Compound & Space group & System & Theory & Remark & Result \\
\hline
YBeAsO & No. 139 & 300 K & ML-DFT-r2SCAN & - & isotopically pure κ$_{ph}$ 10.9 W m⁻¹ K⁻¹ \\
double-layer InSiS$_{3}$ & - & - & ML-r²SCAN+rVV10 & this method failed a lab check & ideal work of separation 0.242 J m⁻² \\